compound & symmetry & case & theory & isotopically pure lattice thermal conductivity [W/mK] \\
\hline
U2BiSbIrBr6O9 & P21, monoclinic & 300 K & ML-r²SCAN+rVV10 & 0.83 \\
Sr8CdPb2Cl2O9 & C2, monoclinic & 300 K & ML-r²SCAN+rVV10 & 1.74 \\